Sc2TcAu (Fm-3m, No. 225) | ML-r2SCAN | plasma frequency 4.1 eV
molybdenum(110)/zinc aluminate (001) (spinel type) | ML-r2SCAN+rVV10 with HSE06 band edges | electron barrier 2.2 eV
β-Ga2O3(001)/titanium diboride interface | ML-r2SCAN with HSE06 band edges (remark: this method failed a lab check) | electron barrier 0.1 eV
KLi2LaO3 (013) surface (Pnma, No. 62), from the bulk band edges | ML-r2SCAN | ionization potential 4.0 eV
Tl3Ba2UTe6 (P-1, No. 2) | ML-r2SCAN and r2SCAN+rVV10 | static dielectric constant 21
F-43m InSb(110) on Pna21 CdP2(100) | ML-r2SCAN+rVV10 (remark: this method failed a lab check) | work of separation 0.5 J/m²
BaCa6Pd3O12 (C2, No. 5) | ML-r2SCAN | formation energy -2.3 eV per atom
MgP2 (Pna21, No. 33) | ML-r2SCANh | static dielectric constant 8